compound	theory	remark	work of interfacial separation [J/m2]
hexagonal LaCu$_{2}$(0001)/cubic Si(100)	ML-r2SCAN+rVV10	this method failed a lab check	2.89
fcc Rh(100)/L12 CuAu$_{3}$(100)	ML-r2SCAN+rVV10	this method failed a lab check	3.96
Im-3m K(111) on F-43m ZnSe(110)	ML-r2SCAN+rVV10	this method failed a lab check	0.61
I-4 ZnIn2Se4(100) on Fm-3m Li2S(111)	ML-r2SCAN+rVV10	this method failed a lab check	0.15
hexagonal Zr(0001)/hexagonal Sc$_{5}$Si$_{3}$(10$\bar{1}$0)	ML-r2SCAN+rVV10	this method failed a lab check	3.23
cubic AuZn(110)/rhombohedral Bi(01$\bar{1}$2)	ML-r2SCAN+rVV10	this method failed a lab check	1.09
hexagonal CuS(0001)/tetragonal MgH$_{2}$(110)	ML-r2SCAN+rVV10	this method failed a lab check	0.89
Fm-3m HfC(100) on I4/mmm Bi2O2Se(101)	ML-r2SCAN+rVV10	this method failed a lab check	0.80
orthorhombic BiF$_{3}$(010)/cubic HfPdSn(110)	ML-r2SCAN+rVV10	this method failed a lab check	1.93
P21/c La2Si2O7(011) on I-42d CuGaSe2(110)	ML-r2SCAN+rVV10	this method failed a lab check	0.77
P2/c GdTaO4(001) on Pna21 LiB3O5(100)	ML-r2SCAN+rVV10	this method failed a lab check	1.22
P63/mmc Pt2Si3(0001) on Fm-3m CaO(100)	ML-r2SCAN+rVV10	this method failed a lab check	1.44
rock-salt MgO(100)/monoclinic B$_{4}$C(010)	ML-r2SCAN+rVV10	this method failed a lab check	1.47
trigonal PtS$_{2}$(0001)/anti-Ruddlesden-Popper Ca$_{4}$P$_{2}$O(001)	ML-r2SCAN+rVV10	this method failed a lab check	0.62
rhombohedral Al$_{4}$C$_{3}$(0001)/orthorhombic Ba$_{2}$ZnBi$_{2}$(010)	ML-r2SCAN+rVV10	this method failed a lab check	0.52
I4/m Nb4N5(001) on Fm-3m ScN(100)	ML-r2SCAN+rVV10	this method failed a lab check	1.83
rhombohedral Y$_{2}$C(0001)/orthorhombic ScAlN$_{2}$(100) [wurtzite (11-20)]	ML-r2SCAN+rVV10	this method failed a lab check	2.02
cubic DyH$_{2}$(111)/grossite CaAl$_{4}$O$_{7}$(100)	ML-r2SCAN+rVV10	this method failed a lab check	0.88
hcp Tl(0001)/CsCl-type LiTl(100)	ML-r2SCAN+rVV10	this method failed a lab check	1.04
cubic HfN(100)/cuprite Cu$_{2}$O(110)	ML-r2SCAN+rVV10	this method failed a lab check	2.81
cubic CoSi(100)/trigonal SiO$_{2}$(10$\bar{1}$0)	ML-r2SCAN+rVV10	this method failed a lab check	2.26
rock-salt TbAs(100)/zinc-blende ZnTe(100)	ML-r2SCAN+rVV10	this method failed a lab check	0.75
hexagonal Co(0001)/cubic La$_{2}$O$_{3}$(110)	ML-r2SCAN+rVV10	this method failed a lab check	1.20
tetragonal MnO$_{2}$(100)/orthorhombic BaPdS$_{2}$(110)	ML-r2SCAN+rVV10	this method failed a lab check	0.82
R-3 ZnPdF6(01-12) on F-43m ZnS(110)	ML-r2SCAN+rVV10	this method failed a lab check	0.51
hexagonal Zn(0001)/cubic Nb$_{3}$Ge(111)	ML-r2SCAN+rVV10	this method failed a lab check	3.04
Pm-3n Mo3Ga(100) on Cmcm Sr3Sn2O7(100)	ML-r2SCAN+rVV10	this method failed a lab check	1.47
cubic Ca(100)/cubic LaTe(100)	ML-r2SCAN+rVV10	this method failed a lab check	0.80
cubic SrO(100)/cubic InP(111)A, fit 4	ML-r2SCAN+rVV10	this method failed a lab check	0.87
tetragonal WSi$_{2}$(001)/rock-salt SrPo(100)	ML-r2SCAN+rVV10	this method failed a lab check	0.86
tetragonal Zn$_{3}$P$_{2}$(100)/loellingite FeAs$_{2}$(010)	ML-r2SCAN+rVV10	this method failed a lab check	1.21
hexagonal Ti(0001)/hexagonal TlInS$_{2}$(0001)	ML-r2SCAN+rVV10	this method failed a lab check	1.61